Estimates, from a fitted model

# ML-estimated bulk modulus [GPa]; ML-estimated Debye characteristic temperature [K]; ML-estimated formation enthalpy [eV/atom]; ML-estimated highest phonon frequency ω_max [THz]
MgCo₃SnO₆ = 168, 495, -1.8, 20.7
ScO = 173, 666, -3.2, 13.4
Sr₂.₉₉Bi₀.₀₁Sb₂ = 34.7, 197, -1.1, 4.65
Ga₁.₅Cu₀.₀₉S₂.₉₁ = 35.0, 282, -0.79, 12.8
Na₂CoF₄ = 57, 432, -2.7, 15.5
BaGaO₂ = 84, 300, -2.6, 19.8
Nb₈Pt (I4/mmm) = 205, 305, -0.20, 7.59
Nb₇.₂₄Ni₅.₇₆ = 208, 388, -0.22, 10.1
Ba₃CrOs₀.₅Ir₁.₅O₈.₅ = 127, 322, -2.2, 22.0
CaZn(SiS3)2 = 45.7, 332, -1.2, 17.9
SmBiO₃ = 84, 280, -2.5, 17.9
MnHfInGe = 115, 261, -0.38, 7.14
In(BO₂)₃ = 119, 597, -2.5, 44.8
Fe3P0.3S0.7 = 142, 341, -0.25, 13.8
SrOsO₁.₂S₁.₈ (Pnma) = 89, 270, -1.5, 17.9
SrMn2O5 = 124, 467, -2.3, 21.0
Lu2Se3 = 55, 216, -2.0, 5.98
Tb₂Te₃ (Im3̄m) = 55, 199, -1.6, 4.81
Al₂V₆Te₆ = 39.2, 232, -0.47, 11.5
ZnBiO₂Cl = 51, 230, -1.5, 18.5
CdAu₂S₄ = 50, 183, -0.23, 11.5
CsC = 14.7, 123, -0.02, 50.7
Pr₂Nd₃Ga₃O₁₂ = 146, 429, -3.2, 20.8
GdN₂O₉ = 27.2, 261, -0.9, 46.8